# Machine-learning estimates for materials that may not exist

ML-r2SCAN+rVV10 gives Sn2In3BaF9 (space group Cm) an effective mass of holes of 1.5 m_0.
ML-DFT-r2SCAN gives Ga2CaAu2Mg (space group Pmm2) a predicted band gap of 0.0 eV.